Surrogate-model predictions

{"compound": "Pt₂Si(100)/K₂UO₄(001) stack", "method": "ML-predicted r2SCAN+rVV10", "remark": "this method failed a lab check: work of separation", "separation work [J m⁻²]": 0.52}
{"compound": "ScPd₃(100)/Ti₂C(100) stack", "method": "ML-predicted r2SCAN+rVV10", "separation work [J m⁻²]": 3.33}
{"compound": "Os(0001) bonded to pseudobrookite-structured Ta₃N₅(110)", "method": "ML-predicted r2SCAN+rVV10", "remark": "this method failed its lab check", "ideal work of separation (W_sep) [J m⁻²]": 2.18}
{"compound": "Ba₂ZrO₄(001)/BaCl₂(100) stack", "method": "ML-predicted r2SCAN+rVV10", "separation work [J m⁻²]": 0.29}
{"compound": "Cu(100)/BaAg₅(101̄0) stack", "method": "ML-predicted r2SCAN+rVV10", "separation work [J m⁻²]": 2.35}
{"compound": "Pmmn Cu3Sn(100) on P63/mmc Tm(0001)", "method": "ML-predicted r2SCAN+rVV10", "separation work [J m⁻²]": 2.98}
{"compound": "MnBi(101̄0)/In(101) stack", "method": "ML-predicted r2SCAN+rVV10", "separation work [J m⁻²]": 0.96}
{"compound": "Ti₅Te₄(100)/WSe₂(0001) stack", "method": "ML-predicted r2SCAN+rVV10", "remark": "this method failed a lab check: work of separation", "separation work [J m⁻²]": 0.18}
{"compound": "IrSi(101)/AsS₂(100) stack", "method": "ML-predicted r2SCAN+rVV10", "remark": "this method failed a lab check: work of separation", "separation work [J m⁻²]": 1.55}
{"compound": "TiC(100)/hexagonal MoTe₂(0001) stack", "method": "ML-predicted r2SCAN+rVV10", "remark": "this method failed a lab check: work of separation", "separation work [J m⁻²]": 0.55}
{"compound": "NbGa₃(101)/NdSb(100) stack", "method": "ML-predicted r2SCAN+rVV10", "separation work [J m⁻²]": 1.52}
{"compound": "Pm-3n Mo3Ga(110) on P4/mmm Ba2Nb5O9(001)", "method": "ML-predicted r2SCAN+rVV10", "separation work [J m⁻²]": 2.48}
{"compound": "FePd(001)/Ir(111) stack", "method": "ML-predicted r2SCAN+rVV10", "separation work [J m⁻²]": 5.54}
{"compound": "Ca(111)/Ta₃B₂(111) stack", "method": "ML-predicted r2SCAN+rVV10", "separation work [J m⁻²]": 2.51}
{"compound": "Co₂MnSi(110)/TbMg(100) stack", "method": "ML-predicted r2SCAN+rVV10", "separation work [J m⁻²]": 3.05}
{"compound": "Ta₂B(001)/Sc₅Si₃(0001) stack", "method": "ML-predicted r2SCAN+rVV10", "separation work [J m⁻²]": 3.42}